Surrogate-model predictions

ML-r²SCAN+rVV10 predicts that I41md NbAs(001) on P2/c GdTaO4(11-1) (remark: this method failed a lab check: work of separation) has an ideal work of separation of 2.25 J/m².
ML-r²SCAN+rVV10 predicts that an InP(100) (F-43m)/BaO$_2$(001) (I4/mmm) stack has an ideal work of separation of 0.5 J/m².